Estimates for ideal, clean interfaces

Compound & Method & Remark & Result \\
\hline
Immm V$_{3}$B$_{4}$(001)/P$\bar{3}$m1 BaMg$_{2}$P$_{2}$(10$\bar{1}$1) junction & estimated r2SCAN+rVV10 & this method failed a lab check: work of separation & ideal work of separation (W$_{sep}$) 1.55 J/m^2 \\
I4$_{1}$md TaAs(103)/P2$_{1}$/m HfS$_{3}$(001) junction & estimated r2SCAN+rVV10 & this method failed a lab check: work of separation & ideal work of separation (W$_{sep}$) 0.58 J/m^2 \\
Fm$\bar{3}$m Al(111)/Pnma LaBO$_{3}$(101) junction & estimated r2SCAN+rVV10 & this method failed a lab check: work of separation & ideal work of separation (W$_{sep}$) 0.62 J/m^2 \\
P6/mmm AlB2(0001) on P63/mmc NiSb(10-10) & estimated r2SCAN+rVV10 & - & ideal work of separation (W$_{sep}$) 1.24 J/m^2 \\
Au(001) on top of TiAl-terminated Ti$_{3}$AlN(111) & estimated r2SCAN+rVV10 & this method has passed no lab check, and failed one on pairs that react & separation work 3.83 J/m^2 \\
P6$_{2}$22 CrSi$_{2}$(10$\bar{1}$0)/P$\bar{4}$m2 HgCdTe$_{2}$(001) [zincblende (100)] junction & estimated r2SCAN+rVV10 & - & ideal work of separation (W$_{sep}$) 1.38 J/m^2 \\
P2$_{1}$2$_{1}$2$_{1}$ As$_{2}$O$_{5}$(100)/I4/mcm RbN$_{3}$(001) junction & estimated r2SCAN+rVV10 & - & ideal work of separation (W$_{sep}$) 1 J/m^2 \\
Fm$\bar{3}$m PtIn$_{2}$(111)/I4$_{1}$/a BaMoO$_{4}$(001) junction & estimated r2SCAN+rVV10 & this method failed a lab check: work of separation & ideal work of separation (W$_{sep}$) 0.6 J/m^2 \\